# Output of a DFT surrogate for possibly hypothetical materials (not first-principles results)

1T-PtTe2 (0001) deposited on tetragonal Cs2HgO2 (110), lattice match 2 by ML-r²SCAN+rVV10 with HSE06 band edges (remark: this method failed a lab check) => φ_Bn 2.16 eV
bcc Na (110) deposited on orthorhombic BaZnOS (010) by ML-r²SCAN+rVV10 with HSE06 band edges (remark: this method failed a lab check) => φ_Bn 0.23 eV
orthorhombic BaPd (010) deposited on PbFCl-type BaHCl (001) by ML-r²SCAN+rVV10 with HSE06 band edges (remark: this method failed a lab check) => φ_Bn 0.24 eV
orthorhombic TiGe2 (010) deposited on PuBr3-type DyCl3 (001) by ML-r²SCAN+rVV10 with HSE06 band edges (remark: this method failed a lab check; 4f levels left out) => φ_Bn 0.70 eV
C15 NdMg2 (110) deposited on hexagonal Mg3BN3 (10-10) by ML-r²SCAN+rVV10 with HSE06 band edges (remark: this method failed a lab check; 4f levels left out) => φ_Bn 0.36 eV
orthorhombic Ru5Si3 (010) deposited on orthorhombic AlGaN2 (100) [wurtzite (11-20)] by ML-r²SCAN+rVV10 with HSE06 band edges (remark: this method failed a lab check) => φ_Bn 1.95 eV
CsCl-type SmRh (110) deposited on cubic CdTe (110) by ML-r²SCAN+rVV10 with HSE06 band edges (remark: this method failed a lab check; 4f levels left out) => φ_Bn -0.01 eV
hexagonal La (0001) deposited on monoclinic MgV2O6 (001) by ML-r²SCAN+rVV10 with HSE06 band edges (remark: this method failed a lab check) => φ_Bn 0.48 eV
tetragonal Nb4O5 (101) deposited on cubic RuSi (100) by ML-r²SCAN+rVV10 with HSE06 band edges (remark: this method failed a lab check) => φ_Bn 0.32 eV
body-centered tetragonal In (110) deposited on cubic Y3Al5O12 (100) by ML-r²SCAN+rVV10 with HSE06 band edges (remark: this method failed a lab check) => φ_Bn 1.92 eV
WC-type MoP (10-10) deposited on rhombohedral CuRhO2 (11-20) by ML-r²SCAN+rVV10 with HSE06 band edges (remark: this method failed a lab check) => φ_Bn 1.23 eV
hexagonal Ti (0001) deposited on rhombohedral In5Cl9 (01-12) by ML-r²SCAN+rVV10 with HSE06 band edges (remark: this method failed a lab check) => φ_Bn 0.96 eV
trigonal Co2AlSi2 (0001) deposited on rhombohedral BaGeF6 (11-20) by ML-r²SCAN+rVV10 with HSE06 band edges (remark: this method failed a lab check) => φ_Bn 1.98 eV
P63/mmc Co(0001) on Fm-3m HfO2(111) by ML-r²SCAN+rVV10 with HSE06 band edges (remark: this method failed a lab check) => φ_Bn 1.92 eV
D88 Ti5Si3 (10-10) deposited on tetragonal ZnGeAs2 (100) by ML-r²SCAN+rVV10 with HSE06 band edges (remark: this method failed a lab check) => φ_Bn 0.69 eV
anti-ThCr2Si2-type Gd2BiO2 (001) deposited on tetragonal Sr3Ti2O7 (001) by ML-r²SCAN+rVV10 with HSE06 band edges (remark: this method failed a lab check; 4f levels left out) => φ_Bn -0.08 eV